Machine-learning estimates, not calculations

bixbyite In₂O₃ in Ia3̄, no. 206, Ni at an interstitial site paired with a Ge-on-In substitution
functional: ML-predicted HSE
remark: shallow levels aren't counted
transition level ε(2+/+) measured from the VBM: 1.96 eV

CuAu-I ordered In₀.₅Ga₀.₅As in P4̄m2, no. 115, Zn-on-In substitution paired with a Mg-on-Ga substitution, ordered alloy structure
functional: ML-predicted HSE
remark: shallow levels aren't counted
transition level ε(−/2−) measured from the VBM: 0.22 eV

zinc-blende Si₀.₅Ge₀.₅ in F4̄3m, no. 216, Li at an interstitial site paired with an Au-on-Ge substitution, ordered alloy structure
functional: ML-HSE
remark: shallow levels aren't counted
transition level ε(−/2−) measured from the VBM: 1.04 eV

wurtzite ZnO in P6₃mc, no. 186, F at an interstitial site paired with a N-on-O substitution
functional: ML-predicted HSE
remark: shallow levels aren't counted
transition level ε(+/0) measured from the VBM: 1.25 eV

α-Al2O3 in R-3c, Fe on Al's site next to a vacancy of O
functional: ML-HSE
remark: shallow levels aren't counted
transition level ε(+/0) measured from the VBM: 3.71 eV

sinoite (Si₂N₂O), Zn-on-Si substitution paired with a C-on-N substitution
functional: surrogate HSE
remark: shallow levels aren't counted
transition level ε(2−/3−) measured from the VBM: 4.47 eV

monoclinic ZrO₂ in P2₁/c, no. 14, W-on-Zr substitution paired with an In-on-Zr substitution
functional: ML-estimated HSE
remark: shallow levels aren't counted
transition level ε(−/2−) measured from the VBM: 5 eV

Si-I, substitutional Pd paired with substitutional In
functional: estimated HSE
remark: shallow levels aren't counted
transition level ε(+/0) measured from the VBM: 0.45 eV

cuprite (Cu₂O), Nb-on-Cu substitution paired with a Na-on-Cu substitution
functional: estimated HSE
remark: shallow levels aren't counted
transition level ε(+/0) measured from the VBM: 1.66 eV

cubic BN, Mg-on-B substitution paired with a F-on-N substitution
functional: ML-HSE
remark: shallow levels aren't counted
transition level ε(0/−) measured from the VBM: 4.52 eV

C-type Y₂O₃, Na at an interstitial site paired with C at an interstitial site
functional: ML-HSE
remark: shallow levels aren't counted
transition level ε(0/−) measured from the VBM: 3.49 eV

cubic diamond (C), substitutional H paired with substitutional Ge
functional: surrogate HSE
remark: shallow levels aren't counted
transition level ε(−/3−) measured from the VBM: 4.79 eV

beta-Ga₂O₃, S-on-O substitution paired with a Ba-on-Ga substitution
functional: ML-estimated HSE
remark: shallow levels aren't counted
transition level ε(4+/3+) measured from the VBM: 0.86 eV

monoclinic HfO₂ in P2₁/c, no. 14, H at an interstitial site paired with an Ag-on-Hf substitution
functional: ML-HSE
remark: shallow levels aren't counted
transition level ε(2−/4−) measured from the VBM: 4.89 eV

ordered Hf₀.₅Zr₀.₅O₂ in Pc, no. 7, F at an interstitial site paired with a S-on-O substitution, ordered alloy structure
functional: ML-estimated HSE
remark: shallow levels aren't counted
transition level ε(−/3−) measured from the VBM: 5.52 eV

beta-Si₃N₄, Fe at an interstitial site paired with a B-on-Si substitution
functional: estimated HSE
remark: shallow levels aren't counted
transition level ε(0/−) measured from the VBM: 4.04 eV